Surrogate-model predictions

ML-r2SCAN+rVV10 predicts that Hf(0001) on Ti-ended Ti2GaC(0001) (211 MAX structure) (remark: this method has passed no lab check, and failed one on pairs that react) has a work of separation of 4.2 J/m². ML-r2SCAN+rVV10 predicts that Al4CO4(110) with a RuP2(010) overlayer has a work of separation of 1.07 J/m². ML-r2SCAN+rVV10 gives NdGaO3(110) with a Ta2N(11-2-1) overlayer (remark: this method failed a lab check: work of separation) a work of separation of 2.43 J/m². ML-r2SCAN+rVV10 gives P42/mnm RuO2(110) on C2/m TaAs2(20-1) a work of separation of 1.66 J/m².